Estimated by a model fitted to DFT

We ran ML-predicted HSE on the K-F pair (K_{i}–F_{i}) in 4H-SiC in P63mc, hexagonal and found that its binding energy (positive if they attract) (F_i(-1) + K_i(+1) → F_i–K_i(0)) is 0.88 eV. When Pt on Si's site next to interstitial Cr in diamond cubic Si in Fd-3m is calculated with ML-predicted HSE, the binding energy (positive if they attract) (between neutral defects) is 1.62 eV. We ran ML-estimated HSE on the vacancy-Mg pair (V_{S}–Mg_{Zn}) in zinc blende ZnS in F-43m, cubic and found that its binding energy (positive if they attract) (Mg_Zn(0) + v_S(-1) → Mg_Zn–v_S(-1)) is 0.36 eV. When the Be-vacancy pair (Be_{i}–V_{Zn}) in O1 Zn1 is calculated with ML-estimated HSE, the binding energy (positive if they attract) (v_Zn(-2) + Be_i(+2) → v_Zn–Be_i(0)) is 4.15 eV. When the Cu-F pair (Cu_{i}–F_{O}) in m-HfO2 is calculated with estimated HSE, the binding energy (positive if they attract) (F_O(+1) + Cu_i(+1) → F_O–Cu_i(+2)) is -0.09 eV. When the O-vacancy pair (O_{i}–V_{In}) in bixbyite In2O3 in Ia-3, cubic is calculated with estimated HSE, the binding energy (positive if they attract) (v_In(+1) + O_i(+1) → v_In–O_i(+2)) is 1.84 eV. When the Cl-La pair (Cl_{i}–La_{Zr}) in monoclinic ZrO2 in P21/c, monoclinic is calculated with ML-estimated HSE, the binding energy (positive if they attract) (La_Zr(0) + Cl_i(+1) → La_Zr–Cl_i(+1)) is 0.95 eV. We ran estimated HSE on the K-Li pair (K_{i}–Li_{Ga}) in monoclinic Ga2O3 and found that its binding energy (positive if they attract) (Li_Ga(-1) + K_i(+1) → Li_Ga–K_i(0)) is 1.17 eV. When B on Al's site next to interstitial O in α-Al2O3 in R-3c is calculated with ML-estimated HSE, the binding energy (positive if they attract) (B_Al(0) + O_i(+1) → B_Al–O_i(+1)) is 1.39 eV. When C on Si's site next to Sc on Si's site in alpha-quartz SiO2 in P3221 is calculated with ML-predicted HSE, the binding energy (positive if they attract) (Fermi level at the conduction band's bottom) is 0.4 eV. We ran ML-predicted HSE on the P-B pair (P_{Ge}–B_{Ge}) in rutile GeO2 in P42/mnm, tetragonal and found that its binding energy (positive if they attract) (B_Ge(-1) + P_Ge(+1) → B_Ge–P_Ge(0)) is 0.62 eV. When Ag on Mg's site next to Cl on O's site in MgO in Fm-3m is calculated with surrogate HSE, the binding energy (positive if they attract) (Fermi level at the valence band's top) is -0.03 eV. When the Mg-Ba pair (Mg_{Ga}–Ba_{Ga}) in Ga1 P1 is calculated with ML-HSE, the binding energy (positive if they attract) (Ba_Ga(+1) + Mg_Ga(-1) + h⁺ → Ba_Ga–Mg_Ga(+1)) is 0.54 eV. When the H-Se pair (H_{i}–Se_{O}) in monoclinic ordered Hf0.5Zr0.5O2 in Pc, monoclinic (an ordered alloy) is calculated with surrogate HSE, the binding energy (positive if they attract) (between neutral defects) is 0.25 eV. We ran ML-HSE on the Cu-Ge pair (Cu_{i}–Ge_{Ga}) in Ga1 N1 and found that its binding energy (positive if they attract) (Ge_Ga(+1) + Cu_i(+1) → Ge_Ga–Cu_i(+2)) is -0.41 eV. We ran ML-predicted HSE on the Li-W pair (Li_{i}–W_{In}) in In1 P1 and found that its binding energy (positive if they attract) (W_In(+2) + Li_i(+1) → W_In–Li_i(+3)) is -0.59 eV. We ran ML-estimated HSE on the Na-Be pair (Na_{Cu}–Be_{Cu}) in cubic Cu2 O1 in Pn-3m, cubic and found that its binding energy (positive if they attract) (Be_Cu(+1) + Na_Cu(0) → Be_Cu–Na_Cu(+1)) is 0.4 eV. We ran ML-HSE on the Li-K pair (Li_{Al}–K_{Al}) in Al1 N1 and found that its binding energy (positive if they attract) (K_Al(-2) + Li_Al(-2) → K_Al–Li_Al(-4)) is -1.53 eV. We ran ML-HSE on the N-In pair (N_{i}–In_{Ga}) in As1 Ga1 and found that its binding energy (positive if they attract) (In_Ga(0) + N_i(+1) → In_Ga–N_i(+1)) is 0.1 eV. We ran ML-HSE on the O-Li pair (O_{i}–Li_{i}) in Ge and found that its binding energy (positive if they attract) (Fermi level at the conduction band's bottom) is 0.38 eV. When Nb on B's site next to Nb on B's site in BN in F-43m is calculated with ML-predicted HSE, the binding energy (positive if they attract) (Nb_B(+2) + Nb_B(+2) → Nb_B–Nb_B(+4)) is -1.85 eV. When the complex formed by interstitial vanadium and substitutional As on the Ga site in Ga1 Sb1 is calculated with surrogate HSE, the binding energy (positive if they attract) (As_Ga(0) + vanadium_i(+1) → As_Ga–vanadium_i(+1)) is 0.53 eV. We ran ML-estimated HSE on the W-Ga pair (W_{Zr}–Ga_{O}) in zircon-type ZrSiO4 and found that its binding energy (positive if they attract) (Ga_O(0) + W_Zr(+1) → Ga_O–W_Zr(+1)) is 1.98 eV. When the Ta-P pair (Ta_{La}–P_{O}) in rhombohedral LaAlO3 in R-3c, rhombohedral is calculated with estimated HSE, the binding energy (positive if they attract) (between neutral defects) is 3.18 eV. We ran surrogate HSE on the F-Ag pair (F_{i}–Ag_{Mo}) in molybdenite (MoS2) in P63/mmc, hexagonal and found that its binding energy (positive if they attract) (Ag_Mo(0) + F_i(-1) → Ag_Mo–F_i(-1)) is 0.37 eV. We ran ML-estimated HSE on As on N's site next to Ta on Si's site in beta-Si3N4 in P63/m and found that its binding energy (positive if they attract) (Fermi level at the conduction band's bottom) is 1 eV.